Nb0.6Si0.25Ta0.15Ox glass | ML-r2SCAN+rVV10 (remark: a learned potential made the glass) | average bond length 1.878 Å
Si0.77Ga0.23Ox glass | ML-r2SCAN+rVV10 (remark: a learned potential made the glass) | average bond length 1.668 Å
yttrium aluminum oxide glass (Al/(Y+Al) = 0.11) | ML-r2SCAN+rVV10 (remark: a learned potential made the glass) | average bond length 2.247 Å
Nb0.91Zr0.09Ox glass | ML-r2SCAN+rVV10 (remark: a learned potential made the glass) | average bond length 1.973 Å
Ga0.44Te0.29As0.14S0.13 glass | ML-r2SCAN+rVV10 (remark: a learned potential made the glass) | average bond length 2.535 Å
BCNH glass (atomic ratio B:C:N:H = 40:23:10:27, 2.347 g/cc) | ML-r2SCAN+rVV10 (remark: a learned potential made the glass) | average bond length 1.607 Å
W0.81Al0.1Mg0.09Ox glass | ML-r2SCAN+rVV10 (remark: a learned potential made the glass) | average bond length 1.851 Å
Si0.57Al0.27Y0.16Ox glass | ML-r2SCAN+rVV10 (remark: a learned potential made the glass) | average bond length 1.827 Å
zirconium silicon oxynitride glass (Zr0.9Si0.1O1.263N0.491) | ML-r2SCAN+rVV10 (remark: a learned potential made the glass) | average bond length 2.120 Å
yttrium silicon titanium oxynitride glass (Y0.52Si0.42Ti0.06O0.87N0.58) | ML-r2SCAN+rVV10 (remark: a learned potential made the glass) | average bond length 2.123 Å
Ti0.47Hf0.45Sr0.08Ox glass | ML-r2SCAN+rVV10 (remark: a learned potential made the glass) | average bond length 2.090 Å
Ge0.5Te0.37As0.13 glass | ML-r2SCAN+rVV10 (remark: a learned potential made the glass) | average bond length 2.614 Å